{"formula": "amorphous Si83W17 oxide", "xc": "an ML model of a learned potential", "specific mass [g/cm^3]": 2.8}
{"formula": "rhombohedral HgAlSbTe", "sg": "R3m", "xc": "ML-r2SCAN+rVV10", "average LTC at 300 K excluding isotope scattering, from r2SCAN Boltzmann transport calculations [W/(m·K)]": 1.8}
{"formula": "(001)-oriented orthorhombic BaCu₃O₄ surface", "sg": "Cmmm", "xc": "ML-r²SCAN", "surface energy γ [J m⁻²]": 0.7}
{"formula": "Sc3PtIr4", "sg": "P4/mmm", "xc": "ML-r²SCAN", "bulk modulus [GPa]": 211}
{"formula": "AlGaN (62.5% Al)/In₀.₂₅Al₀.₅₆₂₅Ga₀.₁₈₇₅N interface, pseudomorphic on Mg₀.₀₆₂₅Zn₀.₉₃₇₅O(0001)", "xc": "ML-HSE06 + spin-orbit coupling", "remark": "this method failed a lab check", "CBO (In₀.₂₅Al₀.₅₆₂₅Ga₀.₁₈₇₅N − Al₀.₆₂₅Ga₀.₃₇₅N) [eV]": -0.7}
{"formula": "cubic Pt(110)/cubic AlSb(110)", "xc": "ML-r2SCAN+rVV10 with HSE06 band edges", "remark": "this method failed a lab check", "Schottky barrier Φn [eV]": 1.0}
{"formula": "a-Si₀.₆₉Al₀.₃₁O₁.₁₄N₀.₄₇", "xc": "an ML model of a learned potential", "specific mass [g/cm^3]": 2.7}
{"formula": "triclinic Y₃Mo₇PdC₁₀", "sg": "P1", "xc": "ML-r²SCAN", "bulk modulus [GPa]": 232}
{"formula": "Cmcm TiSi2(010) on Fm-3m NaBr(100)", "xc": "ML-r2SCAN+rVV10 with HSE06 band edges", "remark": "this method failed a lab check", "Schottky barrier Φn [eV]": 1.0}
{"formula": "2L-GaGeTe₃", "xc": "ML-r2SCAN+rVV10", "remark": "this method failed a lab check", "interfacial work of separation [J m⁻²]": 0.27}
{"formula": "a-HfO₂-SiO₂-Ta₂O₅-ZrO₂ (molar ratio 43.7:35:9.3:12)", "xc": "ML-r2SCAN+rVV10", "remark": "a learned potential made the glass", "elastic modulus [GPa]": 99}
{"formula": "YCu₅/H-terminated diamond(001) interface", "xc": "ML-r2SCAN with HSE06 band edges", "remark": "this method failed a lab check", "Schottky barrier Φn [eV]": 3.8}